Estimates from a network trained on simulations for real and hypothetical materials (not simulated directly):

[ML-r2SCAN] crystalline ReW–alumina interface (remark: a learned potential made the glass; this method failed a lab check): metal gate effective work function = 4.56 eV
[ML-r2SCAN] Ru3Mo–hafnium oxide interface, interfacial oxygen 7 nm⁻² (remark: a learned potential made the glass; this method failed a lab check): metal gate effective work function = 5.11 eV
[ML-r2SCAN] Mo3Ni–silica interface (remark: a learned potential made the glass; this method failed a lab check): metal gate effective work function = 4.15 eV
[ML-r2SCAN] NiV–alumina interface, interfacial oxygen 7 nm⁻² (remark: a learned potential made the glass; this method failed a lab check): metal gate effective work function = 5.02 eV
[ML-r2SCAN] crystalline CuRh on amorphous ZrO2 (remark: a learned potential made the glass; this method failed a lab check): metal gate effective work function = 4.70 eV
[ML-r2SCAN] crystalline Mo3HfC4 on amorphous HfSiO4 with 2 O/nm² between them (remark: a learned potential made the glass; this method failed a lab check): metal gate effective work function = 4.30 eV
[ML-r2SCAN] Cr3Ca–hafnium oxide interface (remark: a learned potential made the glass; this method failed a lab check): metal gate effective work function = 3.28 eV
[ML-r2SCAN] CdZn–zirconia interface (remark: a learned potential made the glass; this method failed a lab check): metal gate effective work function = 3.85 eV
[ML-r2SCAN] InZn–zirconia interface (remark: a learned potential made the glass; this method failed a lab check): metal gate effective work function = 3.94 eV
[ML-r2SCAN] BaBi–hafnium oxide interface (remark: a learned potential made the glass; this method failed a lab check): metal gate effective work function = 3.40 eV
[ML-r2SCAN] Sr3Co–silica interface (remark: a learned potential made the glass; this method failed a lab check): metal gate effective work function = 2.86 eV
[ML-r2SCAN] crystalline Zr3PbC4–zirconia interface (remark: a learned potential made the glass; this method failed a lab check): metal gate effective work function = 4.03 eV
[ML-r2SCAN] Ru3Sb–hafnium oxide interface, interfacial oxygen 2 nm⁻² (remark: a learned potential made the glass; this method failed a lab check): metal gate effective work function = 4.82 eV
[ML-r2SCAN] AuIr on amorphous ZrO2 (remark: a learned potential made the glass; this method failed a lab check): metal gate effective work function = 4.80 eV
[ML-r2SCAN] crystalline V3HfN4 on amorphous HfO2 with 2 O/nm² between them (remark: a learned potential made the glass; this method failed a lab check): metal gate effective work function = 4.42 eV
[ML-r2SCAN] GaTa on amorphous Al2O3 (remark: a learned potential made the glass; this method failed a lab check): metal gate effective work function = 4.14 eV
[ML-r2SCAN] Fe3Ti–alumina interface, interfacial oxygen 4.5 nm⁻² (remark: a learned potential made the glass; this method failed a lab check): metal gate effective work function = 4.41 eV
[ML-r2SCAN] PdAl–hafnium silicate interface (remark: a learned potential made the glass; this method failed a lab check): metal gate effective work function = 4.29 eV
[ML-r2SCAN] crystalline Ti3ZrN4–zirconia interface, interfacial oxygen 2 nm⁻² (remark: a learned potential made the glass; this method failed a lab check): metal gate effective work function = 3.92 eV
[ML-r2SCAN] crystalline TaAlN2 on amorphous Al2O3 (remark: a learned potential made the glass; this method failed a lab check): metal gate effective work function = 4.03 eV
[ML-r2SCAN] crystalline Ti3Ir–alumina interface (remark: a learned potential made the glass; this method failed a lab check): metal gate effective work function = 3.89 eV
[ML-r2SCAN] largely disordered CuTl–zirconia interface, interfacial oxygen 4.5 nm⁻² (remark: a learned potential made the glass; this method failed a lab check): metal gate effective work function = 4.86 eV
[ML-r2SCAN] Sn3Tc–hafnium silicate interface, interfacial oxygen 2 nm⁻² (remark: a learned potential made the glass; this method failed a lab check): metal gate effective work function = 4.71 eV
[ML-r2SCAN] AuMo–alumina interface, interfacial oxygen 2 nm⁻² (remark: a learned potential made the glass; this method failed a lab check): metal gate effective work function = 4.88 eV
[ML-r2SCAN] Ta3Lu–hafnium oxide interface (remark: a learned potential made the glass; this method failed a lab check): metal gate effective work function = 3.42 eV
[ML-r2SCAN] Re3Pd–zirconia interface (remark: a learned potential made the glass; this method failed a lab check): metal gate effective work function = 4.37 eV
[ML-r2SCAN] crystalline NiIr–alumina interface (remark: a learned potential made the glass; this method failed a lab check): metal gate effective work function = 5.13 eV
[ML-r2SCAN] crystalline Si3Tc–zirconia interface (remark: a learned potential made the glass; this method failed a lab check): metal gate effective work function = 3.86 eV
[ML-r2SCAN] AuIr–silica interface (remark: a learned potential made the glass; this method failed a lab check): metal gate effective work function = 4.77 eV
[ML-r2SCAN] TiN on amorphous HfO2 (remark: a learned potential made the glass; this method failed a lab check): metal gate effective work function = 3.62 eV
[ML-r2SCAN] Sr3Hf–hafnium oxide interface (remark: a learned potential made the glass; this method failed a lab check): metal gate effective work function = 3.24 eV
[ML-r2SCAN] crystalline Mo3Zn–hafnium oxide interface, interfacial oxygen 4.5 nm⁻² (remark: a learned potential made the glass; this method failed a lab check): metal gate effective work function = 4.44 eV